Machine-learning estimates, not calculations

With ML-HSE06, we obtain for W replacing a Hf atom beside Mg at a Hf site in HfO2 [Pca21] a binding energy of the +3 complex of 0.18 eV. With ML-estimated HSE06, we obtain for the Zn-on-C substitution and the C interstitial side by side in 4H-SiC a stabilization energy of the pair in Zn_C(+1) + C_i(+2) → Zn_C–C_i(+3) of 2.77 eV.